Calculated results with some random noise added

approximate HSE06 gives the O–O complex (O$_{i}$–O$_{i}$) in ferroelectric orthorhombic hafnium oxide a (-2/0) transition level above the valence band of 2.42 eV.